Neural-network predictions for real and hypothetical materials (not simulated directly)

We ran ML-r2SCAN meta-GGA on the (001) surface of Li3Mn2N2 (Pmma) and found that its energy of adsorption of H2O (r²SCAN meta-GGA) is -0.71 eV.
We ran an ML model of the study of adsorption in HSE06 (starting from r2SCAN+rVV10's structures) on the C11H11F3N2O4S (111) surface (#2) and found that its HSE06 adsorption energy of H2O is -0.48 eV.
We ran an ML model of the study of adsorption in HSE06 (starting from r2SCAN's structures) on the Ir4 Sn3 Y2 Zn1 (116) surface (#115) and found that its hybrid-DFT (HSE06) adsorption energy for *H is -0.86 eV.
We ran an ML model of the study of adsorption in HSE06+D4 (starting from r2SCAN's structures) on the Ag3 Au1 Cu8 O6 (20-1) surface (#12) and found that its E_ads of H2O (HSE06+D4) is -0.87 eV.
We ran ML-RPBE on the Pd13 Rh2 Sc4 Si8 W6 (210) surface (#131) and found that its E_ad of H using RPBE is -0.66 eV.
We ran ML-RPBE on the (211) surface of TaCuP (Pnnm) and found that its E_ads of OH (RPBE) is -1.22 eV.
We ran ML-r2SCAN meta-GGA on the Au1 Pd2 Se3 (01-12) surface (#164) and found that its energy of adsorption of H2O (r²SCAN meta-GGA) is -0.36 eV.
We ran an ML model of the study of adsorption in HSE06+D4 (starting from r2SCAN's structures) on the Bi10 Cu11 Sb2 Te23 (001) surface (#6) and found that its energy of adsorption of hydrogen from D4-corrected HSE06 is -0.08 eV.